Machine-learning estimates, not calculations

NiAl (111) on a RbBr (100) substrate; ML-predicted r2SCAN+rVV10 (remark: this method failed a lab check: work of separation); work of separation 0.46 J/m²
PtP2 (100) on a BaGeO3 (001) substrate; ML-predicted r2SCAN+rVV10; work of separation 0.95 J/m²